These notes report only estimates from a machine-learned model of what the named methods would give, not calculations or measurements. Some random noise has been added.

The association energy for neutral defects (positive means attraction) that ML-HSE06 assigns to the iron–cobalt complex (Fe_Ge–Co_Ge) in zinc blende Si0.5Ge0.5 (atomically ordered alloy) is 0.7 eV.
In the ML-r²SCAN description of Pd at an interstitial site at the interface of a-Zr₀.₉Al₀.₁O₁.₉₅ on Si(100) (remark: an idealized interface; a learned potential made the glass), the interfacial segregation energy is about -0.7 eV.
Using ML-HSE06, we find that the incremental interstitial binding energy for Ge containing a single Al interstitial attached to a vacant site bordered by four Sb in substitutional positions (remark: all defects neutral) is about 2.7 eV.
The value we adopt for the ML-r²SCAN+rVV10 relaxed separation energy per unit area of the Cu(111)/NiSi(011) junction incorporating 12.1 C atoms per square nanometre (remark: this method has passed no lab check, and failed one on pairs that react) is 1.9 J m-2.
Density functional theory with ML-HSE06 puts the binding energy (positive if they attract) (between neutral defects) for a defect pair of a strontium dopant on a germanium site and tantalum in an interstitial position in zinc-blende Si₀.₅Ge₀.₅ (ordered alloy) at 2.7 eV.
Our ML-HSE06 estimate of the complex binding energy (neutral pair from neutral constituents, positive if bound) for a defect pair of substitutional Bi on the La site and the C interstitial (Bi_La–Cᵢ) in hexagonal La₂O₃ (#164) is about 3.7 eV.
The ML-HSE06 data give the sequential binding energy (energy with which the preformed neutral cluster holds one further neutral interstitial) for the defect in α-germanium made by adding the Na_i defect to a monovacancy with four Al substituted in its first shell as about 0.6 eV.
